| formula | symmetry | case | functional | remark | result |
|---|---|---|---|---|---|
| Cr2 O5 Sc2 U2 Y3 | I4/mmm, #139 | - | ML-PBEsol | - | bulk resistivity at room temperature 70 μΩ cm |
| interface between Ta2C and Si(001), with H segregation | - | - | ML-r²SCAN | - | γ_int 1.30 J m-2 |
| Ba4 La1 Nb3 O15 Ti1 | P1, #1 | evaluated at temperature T = 300 K | ML-r²SCAN | - | isotopically pure κph 1.77 W/mK |
| CaMoO4(001) (scheelite type)–CoAl(110) interface | - | - | ML-r2SCAN+rVV10 | this method failed a lab check | interface separation energy 0.86 J m-2 |
| C26H26Cu2V8O8 | P-1, #2 | - | ML-r2SCAN+rVV10 | - | estimated electronic band gap 1.19 eV |
| In3Zr6N4 | P-6m2 | - | ML-r²SCAN | - | estimated electronic band gap 0.00 eV |
| YH2(111)/Rb2Se(111) interface | - | - | ML-r2SCAN+rVV10 | this method failed a lab check | work of separation per unit area 0.20 J m-2 |
| thallium aluminum molybdate | P-3m1, #164 | - | ML-HSE06 | - | estimated electronic band gap 5.22 eV |
| Ag1 Ho1 Se2 (001) | P-42_1m, #113 | - | ML-r²SCAN | 4f levels left out | ionization energy 5.51 eV |
| Cs2 Ga1 I6 Y1 | P2, #3 | - | ML-r2SCAN+rVV10 | - | E_f -1.46 eV atom⁻¹ |
| Ba1 K1 Mo1 O6 Sc1 (210) | F-43m, #216 | - | ML-r²SCAN | - | γ_surf 1.13 J m-2 |
| Ba1 C1 S3 | R-3c, #167 | - | ML-DD-r2SCANH with spin-orbit coupling | - | estimated electronic band gap 4.14 eV |
| Ag2 Ni6 Pt1 | C2/m, #12 | - | ML-r²SCAN | - | plasma frequency ωp 5.06 eV |
| hexagonal MoS2(0001)/Ba2Bi2O5(100) interface | - | - | ML-r2SCAN+rVV10 | this method failed a lab check | work of separation per unit area 0.30 J m-2 |
| VRuRhGa | F-43m | - | ML-r²SCAN | without LO-TO splitting | highest Γ-point phonon frequency 241 1/cm |
| N4 Sr4 Ti1 | P-1, #2 | interstitial nitrogen | ML-HSE06 | further charges may be stable | (+1/0) defect level above the top of the valence band 0.80 eV |